C2H5LiS in P2_1/c, no. 14 was studied in ML-r2SCAN+rVV10 (remark: without LO-TO splitting), where its highest Γ-point phonon frequency equals 3143 1/cm. Within ML-r2SCAN with HSE06 band edges, an I-on-N antisite defect in Sr3NI3 in C2/m, no. 12 (remark: further charges may be stable) is found to have a trap level Et − Ev (1+/0) of 2.8 eV.